| formula | symmetry | system | method | remark | result |
|---|---|---|---|---|---|
| Ba4MnN4 | P-1, no. 2 | C atom occupying a N lattice site (CN) | ML-hybrid DFT (HSE06) | further charges may be stable | E(−1/0) - E_VBM 0.7 eV |
| Mg3Si2 | P4/mbm, no. 127 | - | ML-DFT (r2SCAN) | - | mean linear CTE at 300 K 17 ppm/K |
| Ge/In0.125Al0.75Ga0.125As heterojunction, coherently strained to (001)-oriented GaAs | - | - | ML-HSE06 + SOC | this method failed a lab check | conduction band discontinuity ΔE_c (positive if higher in the second layer) 0.1 eV |
| film of ZrCo3 on Si(100) | - | - | ML-r2SCAN with HSE06 band edges | this method failed a lab check | electron barrier height 0.4 eV |
| β-AlIn0.25Ga0.75O3/β-AlGaO3 on β-Al0.75Ga1.25O3(010) | - | - | an ML model of a dielectric-dependent hybrid + SOC | this method failed a lab check | conduction band discontinuity ΔE_c (positive if higher in the second layer) 0.5 eV |
| film of AuAl2 on CdZnTe2(110) | - | - | ML-DFT (r2SCAN) | - | interfacial energy per unit area (γ_int) 0.8 J/m2 |
| a-Al2O3 covered by HfSn, interfacial oxygen 4.5 nm⁻² | - | - | ML-DFT (r2SCAN) | a learned potential made the glass | unrelaxed W_ad 2.5 J/m2 |
| non-crystalline H53N9O12Si26 (mass density 1.978 g cm⁻³) | - | - | ML-r2SCAN+rVV10 | a learned potential made the glass | E 48 GPa |
| calcium sulphite | Ama2, no. 40 | - | ML-DFT (r2SCAN) | - | bulk modulus B 62 GPa |
| α-lithia | - | H interstitial defect (H_i) | ML-hybrid DFT (HSE06) | further charges may be stable | E(0/+1) - E_VBM 4.2 eV |
| Sn(100) coating on CaF2(110) | - | - | ML-r2SCAN+rVV10 with HSE06 band edges | - | electron barrier height 4.4 eV |
| V2SiO4 | Imma, no. 74 | - | ML-r2SCAN+U | without LO-TO splitting | highest Γ-point phonon frequency 891 cm-1 |
| hexagonal SrPd5(10-10)/cubic ZnTe(110) | - | - | ML-r2SCAN+rVV10 | this method failed a lab check | separation work 1.8 J/m2 |
| Co3Si2 | P-3m1, no. 164 | Co–Si antisite pair, charge: 0 | ML-DFT (r2SCAN) | - | energy cost of swapping two nearby atoms 2.6 eV |
| ScVGe (11-21) surface | P-62m, no. 189 | - | ML-DFT (r2SCAN) | - | WF 4.0 eV |
| Th6Si3SnGe4 (101) surface | I4/mmm, no. 139 | - | ML-DFT (r2SCAN) | - | WF 3.8 eV |
| CeFe6Ga6 (001) surface | Immm, no. 71 | - | ML-DFT (r2SCAN) | - | WF 4.1 eV |
| MgS1−xTex (x = 0.875)/Hg0.375Cd0.625S0.25Te0.75 heterojunction, coherently strained to (001)-oriented CdTe | - | - | ML-HSE06 + SOC | this method failed a lab check | conduction band discontinuity ΔE_c (positive if higher in the second layer) -1.5 eV |
| BaxSr1−xTiO3 (x = 0.5)/KNbO3 heterojunction, coherently strained to (001)-oriented PrScO3 | - | - | an ML model of a dielectric-dependent hybrid + SOC | this method failed a lab check | conduction band discontinuity ΔE_c (positive if higher in the second layer) -0.5 eV |
| AgNi2O4 | Pnma, no. 62 | - | ML-DFT (r2SCAN) | - | modulus of rigidity 60 GPa |
| Ag2SbBS4 | Pmn21, no. 31 | - | ML-G0W0 with spin-orbit coupling | - | predicted energy band gap 1.8 eV |
| non-crystalline In36Sb36Se28 | - | - | ML-r2SCAN with HSE06's shift | a learned potential made the glass; this method failed a lab check | predicted optical gap E_opt from Tauc extrapolation 0.3 eV |
| non-crystalline La2O3-Al2O3-SiO2 (36.1 mol% SiO2 and 27 mol% Al2O3, balance La2O3) | - | - | ML-DFT (r2SCAN) | a learned potential made the glass | energy of formation per atom -3.4 eV atom⁻¹ |
| InxGa1−xAs (x = 0.3125)/InxGa1−xAs (x = 0.9375) heterojunction, coherently strained to (001)-oriented GaAs | - | - | ML-HSE06 + SOC | this method failed a lab check | conduction band discontinuity ΔE_c (positive if higher in the second layer) -0.3 eV |